Machine-learning estimates, not calculations

Calculations on P6/mmm AlB2(10-11) on P63/mmc Zr(0001) with surrogate r²SCAN+rVV10 yield an interfacial work of separation of 4.2 J/m².
Calculations on LaNbO$_{4}$(010) with a Hf$_{5}$Te$_{4}$(110) overlayer with surrogate r²SCAN+rVV10 (remark: this method failed a lab check: work of separation) yield an interfacial work of separation of 0.9 J/m².
With surrogate r²SCAN+rVV10, we obtain for Mg$_{2}$Sn(110) with an YCrO$_{3}$(001) overlayer an interfacial work of separation of 1.7 J/m².
Calculations on orthorhombic BaTiO$_{3}$(100) with a VN(100) overlayer with surrogate r²SCAN+rVV10 (remark: this method failed a lab check: work of separation) yield an interfacial work of separation of 2.7 J/m².
With surrogate r²SCAN+rVV10, we obtain for hexagonal Co(0001) with a Ti$_{2}$O(0001) overlayer an interfacial work of separation of 5.5 J/m².
With surrogate r²SCAN+rVV10, we obtain for Pa(101) with a TbHg(110) overlayer an interfacial work of separation of 2.9 J/m².
With surrogate r²SCAN+rVV10, we obtain for Rb$_{2}$Se(111) with a tetragonal MoO$_{2}$(001) overlayer (remark: this method failed a lab check: work of separation) an interfacial work of separation of 0.6 J/m².
With surrogate r²SCAN+rVV10, we obtain for Ag$_{2}$BaSnS$_{4}$(001) with a Cu(100) overlayer (remark: this method failed a lab check: work of separation) an interfacial work of separation of 1.4 J/m².
Calculations on Pnma GdGaO3(001) on C2/c SnNb2O6(100) with surrogate r²SCAN+rVV10 yield an interfacial work of separation of 0.5 J/m².
Calculations on TiAl$_{3}$(112) with a Ti$_{2}$GaC(0001) overlayer with surrogate r²SCAN+rVV10 yield an interfacial work of separation of 3.9 J/m².
With surrogate r²SCAN+rVV10, we obtain for PtAl(100) with a V$_{2}$AlC(0001) overlayer an interfacial work of separation of 4.3 J/m².
With surrogate r²SCAN+rVV10, we obtain for Fm-3m Co(110) on P63/mmc Lu(10-11) an interfacial work of separation of 4 J/m².
With surrogate r²SCAN+rVV10, we obtain for AgCu$_{2}$PS$_{4}$(010) with a SrO(100) overlayer an interfacial work of separation of 0.4 J/m².
With surrogate r²SCAN+rVV10, we obtain for IrAs$_{3}$(100) with an InP(100) overlayer an interfacial work of separation of 1.9 J/m².
Calculations on the Rh(001)–AlN(11−20) interface with surrogate r²SCAN+rVV10 (remark: this method failed its lab check) yield an interfacial work of separation of 2.7 J/m².
With surrogate r²SCAN+rVV10, we obtain for CuAlSe$_{2}$(101) with a Ba$_{2}$CaWO$_{6}$(112) overlayer an interfacial work of separation of 1 J/m².
Calculations on AlSb(100) with a Cu$_{3}$TaTe$_{4}$(100) overlayer with surrogate r²SCAN+rVV10 yield an interfacial work of separation of 0.9 J/m².
With surrogate r²SCAN+rVV10, we obtain for Fm-3m Ag(110) on R-3c AlF3(0001) (remark: this method failed a lab check: work of separation) an interfacial work of separation of 0.3 J/m².
Calculations on Sr$_{3}$BiN(100) with a Ni$_{2}$Ge(100) overlayer with surrogate r²SCAN+rVV10 (remark: this method failed a lab check: work of separation) yield an interfacial work of separation of 1.5 J/m².
Calculations on Ir$_{3}$Si$_{4}$(100) with a TaAs(103) overlayer with surrogate r²SCAN+rVV10 yield an interfacial work of separation of 2 J/m².
Calculations on I4/mcm CuAl2(110) on P63/mcm Y5Ge3(10-10) with surrogate r²SCAN+rVV10 yield an interfacial work of separation of 2.4 J/m².
Calculations on the Be(0001)–GaPO$_{4}$(01−12) interface with surrogate r²SCAN+rVV10 (remark: this method failed a lab check: a work of adhesion's change between two substrates) yield an interfacial work of separation of 1.2 J/m².
Calculations on Pd$_{4}$Se(110) with an YbSi$_{2}$(10-11) overlayer with surrogate r²SCAN+rVV10 yield an interfacial work of separation of 3.7 J/m².
With surrogate r²SCAN+rVV10, we obtain for LaScO$_{3}$(100) with a LaPt$_{2}$(110) overlayer (remark: this method failed a lab check: work of separation) an interfacial work of separation of 1.6 J/m².